compound, functional, remark, barrier height for holes going from InAs to In0.875Al0.125As0.625Sb0.375 [eV]
interface of indium arsenide with In0.875Al0.125As0.625Sb0.375 on a (001) InP substrate, ML-HSE06 + spin-orbit coupling, this method failed a lab check, -0.4